cesium fluorosulfonate (P21/c, No. 14) was studied in ML-r²SCAN (remark: without LO-TO splitting), where its maximum zone-center phonon frequency (no LO-TO splitting) equals 1301 cm⁻¹. The (001) surface of Na2SrC3 (I4/mmm) (from the bulk band edges) was studied in ML-r²SCAN, where its ionization energy equals 2.69 eV. Within ML-r2SCAN with hybrid band edges, a-Al0.8Si0.2O0.64N0.64 on top of 4H-SiC (remark: a learned potential made the glass; this method failed a lab check) is found to have a conduction band discontinuity (Al0.8Si0.2O0.64N0.64 minus 4H-SiC) of 0.82 eV. Within ML-r²SCAN, ZrTaSi2PS (P4/nmm, No. 129) (remark: without LO-TO splitting) is found to have a maximum zone-center phonon frequency (no LO-TO splitting) of 423 cm⁻¹. Within ML-PBEsol + SOC, Zr3Al2Ge2 (Immm, No. 71) is found to have a ρ(300 K) of 32.8 μΩ·cm. an InP/Al0.125Ga0.875As0.1875Sb0.8125 heterostructure, coherently strained to (001)-oriented InAs0.9375P0.0625 was studied in ML-HSE06 + SOC (remark: this method failed a lab check), where its conduction band step from InP to Al0.125Ga0.875As0.1875Sb0.8125 equals 0.35 eV. Mg vacancy (v_Mg) diffusion in Y2Mg3Zn2 (C2/m, No. 12) (path: the easiest) was studied in ML-r2SCAN on a learned potential's paths, where its E_mig equals 0.47 eV. A Fe-on-Zn substitution (FeZn) in Zn(NH3)CO3 (Pna21, No. 33) was studied in ML-HSE (remark: further charges may be stable), where its acceptor level (0/−1) above E_v equals 5.33 eV. Within ML-HSE, Hg3As4O12Br2 (P-1, No. 2) is found to have an electronic contribution to the dielectric constant of 3.64. Pb2Bi2O7 (Cc, No. 9) was studied in ML-r²SCAN, where its electronic contribution to the dielectric constant equals 6.86. Within ML-HSE, a bismuthyl iodide(001) slab (P4/nmm, No. 129) (from the bulk band edges) is found to have an ionization energy of 6.82 eV. A C-on-O substitution (CO) in Ca2MgO3 (P-3m1, No. 164) was studied in ML-r2SCAN with HSE06 band edges (remark: further charges may be stable), where its donor level (+1/0) above E_v equals 2.28 eV.